A fitted model's guesses for possibly hypothetical materials.

ML-r2SCAN with HSE06 band edges run on SnTi3Mn2O12 (C2/m, monoclinic), Mn_Ti center (remark: further charges may be stable) finished: (0/+1) level relative to the valence band maximum = 0.8 eV
ML-r2SCAN+rVV10 run on LiAlSi (110) with a CoSi (100) overlayer (remark: this method failed a lab check) finished: work of separation W_sep = 2.2 J/m2
ML-r²SCAN run on Cu4SiSnTe8 (Fdd2, orthorhombic) finished: compression modulus = 42 GPa
ML-r2SCAN+D3 run on amorphous Si13As19Se68 (remark: a learned potential made the glass) finished: estimated gap without tail states = 1.9 eV